Estimates for ideal, clean interfaces

{"formula": "AlF3(10-14) with an YNi2(110) overlayer", "xc": "surrogate r2SCAN+rVV10", "remark": "this method failed a lab check: work of separation", "work of interfacial separation [J/m2]": 1.43}
{"formula": "Ir(100) with a NiSb(10-10) overlayer", "xc": "surrogate r2SCAN+rVV10", "work of interfacial separation [J/m2]": 2.88}